Learned estimates of DFT results for materials that may not exist (not first-principles results).

* Be7Cd10Cu2HgO20 (space group Pmc21): ML-HSE06 hybrid DFT estimated E_g (direct) 2.26 eV
* SrMg3Al9Ga6Ni4 (space group P4/mmm): ML-r2SCAN meta-GGA elastic stiffness constant C66 48.9 GPa
* monoclinic GaSiNSeF2 (space group Cc): ML-r²SCAN+rVV10 estimated E_g (direct) 3.26 eV
* glassy Si0.37B0.35Zr0.28O1.67N0.11: ML-r²SCAN with HSE06's shift (remark: a learned potential made the glass; this method failed a lab check) index of refraction (n) for 633 nm light 1.716
* orthorhombic NiF2 (space group Pnma), S dopant on a F site, at the chemical potential limit most favorable to the defect: ML-r²SCAN with HSE06 band edges (remark: further charges may be stable) E_form at the VBM (q = 0) 2.27 eV
* Sr3Ga10TiO20 (space group C2/m): ML-r2SCAN meta-GGA constant-volume specific heat (Cv, 298 K) 0.485 kJ/(kg K)
* monoclinic KO3 (space group P2_1/c): ML-r2SCAN meta-GGA electron DOS effective mass 15.3 m_0
* monoclinic NaLiSc2F8 (space group P2_1): ML-HSE06 hybrid DFT linear birefringence 0.021
* trigonal Ti4CuInN2 (space group P-3m1): ML-r2SCAN meta-GGA λ at the reflectance dip 612 nm
* Ge2O3F2 (space group P-1): ML-r2SCAN meta-GGA phonon free energy F_ph(1000 K) -173 meV per atom
* tetragonal BaCo2V2O8 (space group I4_1/acd): ML-r²SCAN+U bulk-to-shear modulus ratio 2.04
* monoclinic Y30Al5As6P4Se15 (space group C2/m): ML-r2SCAN meta-GGA Poisson's ratio σ 0.234